Mg5SeS4 (space group I4/mmm), Fe on Mg's site by ML-r²SCAN with HSE06 band edges (remark: further charges may be stable) => E(0/-1) - E_VBM 3.2 eV
Al(111) on SrO-ended SrTiO3(001) (cubic perovskite structure) by ML-r²SCAN+rVV10 (remark: this method failed a lab check) => work of interfacial separation per unit area 0.9 J/m²